interface between crystalline CuRh and amorphous Al2O3, with 4.5 O/nm² at the interface; ML-DFT (r2SCAN) (remark: a learned potential made the glass); unrelaxed work of separation 1.71 J/m²
crystalline CuPt on amorphous HfSiO4; ML-DFT (r2SCAN) (remark: a learned potential made the glass); unrelaxed work of separation 0.72 J/m²
interface between CdTi and amorphous ZrO2, with 4.5 O/nm² at the interface; ML-DFT (r2SCAN) (remark: a learned potential made the glass); unrelaxed work of separation 3.54 J/m²
largely disordered TiZr on amorphous Al2O3 with 2 O/nm² between them; ML-DFT (r2SCAN) (remark: a learned potential made the glass); unrelaxed work of separation 3.78 J/m²
interface between crystalline NbTiN2 and amorphous Al2O3, with 4.5 O/nm² at the interface; ML-DFT (r2SCAN) (remark: a learned potential made the glass); unrelaxed work of separation 3.78 J/m²
interface between crystalline Ir3PtC4 and amorphous HfO2, with 7 O/nm² at the interface; ML-DFT (r2SCAN) (remark: a learned potential made the glass); unrelaxed work of separation 2.60 J/m²
interface between Au3Ru and amorphous Al2O3; ML-DFT (r2SCAN) (remark: a learned potential made the glass); unrelaxed work of separation 0.58 J/m²
interface between Zr3Ni and amorphous HfO2; ML-DFT (r2SCAN) (remark: a learned potential made the glass); unrelaxed work of separation 3.54 J/m²